Estimates for ideal, clean interfaces

ML-estimated r2SCAN+rVV10 gives Fd-3m C(100) on P4/nmm Ba2OTe(001) a work of separation of 0.57 J/m². ML-estimated r2SCAN+rVV10 predicts that Pm-3m YPt3(100) on P4mm PbTiO3(210) (remark: this method failed a lab check: work of separation) has a work of separation of 1.87 J/m². ML-estimated r2SCAN+rVV10 predicts that I4/mmm Pr2O2Te(101) on C2/m Y2Si2O7(110) has a work of separation of 0.99 J/m². ML-estimated r2SCAN+rVV10 gives the La(001)/ZrO2(110) (polar orthorhombic hafnia type) interface (remark: this method failed a lab check: a work of adhesion's change between two substrates) a work of separation of 1.79 J/m². ML-estimated r2SCAN+rVV10 predicts that a cubic TbHg(110)/tetragonal Nb5Si3(110) stack has a work of separation of 2.92 J/m². ML-estimated r2SCAN+rVV10 predicts that a body-centered cubic Li(110)/cubic Mo3Ge(110) stack has a work of separation of 2.51 J/m². ML-estimated r2SCAN+rVV10 gives the Ba(110)/monazite-type LaPO4(010) interface (remark: this method failed a lab check: a work of adhesion's change between two substrates) a work of separation of 0.65 J/m². ML-estimated r2SCAN+rVV10 predicts that P4/mmm FePt(101) on Imma BaAg2(011) has a work of separation of 1.9 J/m². ML-estimated r2SCAN+rVV10 predicts that a hexagonal AlB2(10-12)/cubic InSb(110) stack (remark: this method failed a lab check: work of separation) has a work of separation of 0.95 J/m². ML-estimated r2SCAN+rVV10 gives a tetragonal BaNb7O9(001)/cubic ZrO2(111) stack (remark: this method failed a lab check: work of separation) a work of separation of 1.49 J/m². ML-estimated r2SCAN+rVV10 gives the Co(0001)/FeB-type TiSi(110) interface (remark: this method has passed no lab check, and failed one on pairs that react) a work of separation of 3.5 J/m². ML-estimated r2SCAN+rVV10 gives a monoclinic MoTe2(001)/hexagonal MgB2(10-10) stack a work of separation of 1.26 J/m². ML-estimated r2SCAN+rVV10 predicts that a CaF2-type NiSi2(110)/bct In(110) stack has a work of separation of 1.24 J/m². ML-estimated r2SCAN+rVV10 predicts that Fm-3m YPo(100) on Fm-3m Cu(100) has a work of separation of 1.62 J/m². ML-estimated r2SCAN+rVV10 gives Mg(0001) on ZrSiO4(100) (zircon structure) (remark: this method failed a lab check: a work of adhesion's change between two substrates) a work of separation of 0.94 J/m². ML-estimated r2SCAN+rVV10 predicts that a cubic BaSe(100)/cubic KHgF3(100) stack has a work of separation of 1.77 J/m². ML-estimated r2SCAN+rVV10 predicts that a face-centered cubic Pd(111)/orthorhombic TaVO5(101) stack (remark: this method failed a lab check: work of separation) has a work of separation of 0.75 J/m². ML-estimated r2SCAN+rVV10 predicts that a B2 TmTl(111)/cubic K2O(110) stack (remark: this method failed a lab check: work of separation) has a work of separation of 1.49 J/m². ML-estimated r2SCAN+rVV10 predicts that a cubic PtP2(110)/orthorhombic Sb2Se3(101) stack has a work of separation of 0.85 J/m². ML-estimated r2SCAN+rVV10 gives a hexagonal NbN(10-10)/cubic LaPd3(110) stack a work of separation of 2.28 J/m². ML-estimated r2SCAN+rVV10 gives a tetragonal TeO2(101)/zinc-blende AgI(100) stack a work of separation of 0.39 J/m². ML-estimated r2SCAN+rVV10 predicts that the Ru(0001)/MnP-type NiSi(011) interface (remark: this method has passed no lab check, and failed one on pairs that react) has a work of separation of 4.37 J/m². ML-estimated r2SCAN+rVV10 gives a hexagonal Mg(10-10)/cubic KCl(100) stack (remark: this method failed a lab check: work of separation) a work of separation of 0.21 J/m². ML-estimated r2SCAN+rVV10 predicts that P213 RhSi(100) on Fm-3m TbTe(100) has a work of separation of 1.61 J/m².